Estimates, from a fitted model

Each compound, then its ML-estimated band-gap energy [eV]
Cd$_2$ErInSe$_5$ (space group Cmc2$_1$, no. 36) 1.9
O$_7$P$_3$Sb$_4$Sc 2.2
GaN$_{0.66}$As$_{0.34}$ 1.5
Sn$_{0.2}$Ge$_{0.8}$Se 1.0
Gd$_3$NbO$_7$ 4.0
AgGaSe$_4$Zr 1.2
Ba$_2$Mn$_3$O$_7$Se 2.9
AgAsS$_4$Zn 2.1
Cl$_6$CoRb$_4$ 3.8
Al$_2$BaS$_4$ 5.0
DyTlTe2 (space group R-3m) 1.0
Cd$_{0.99}$Hg$_{0.01}$Te 1.4
Mn2C6.96Si0.04S2O7 3.8
Cu$_{1.96}$O$_{0.06}$S$_{0.94}$ 2.1
CaS$_{0.1}$Se$_{0.9}$O$_4$ 5.1
Cu$_3$NbS$_{3.94}$Se$_{0.06}$ 2.6
Cs$_2$NbCuSe$_{3.7}$S$_{0.3}$ 2.2
Ba$_3$Bi$_2$P$_4$S$_{16}$ 2.5
Al$_2$Cl$_7$Ge$_4$O$_4$Rh 3.4
Pb$_{0.9}$Mg$_{0.1}$Bi$_2$Te$_4$ 0.22
TbIn3S5.97O0.03 1.2
CsHfTe$_5$Ti (space group Pmma, no. 51) 0.35
AlAs$_3$In$_2$ 1.2
Br$_4$Nd$_4$Os 0.56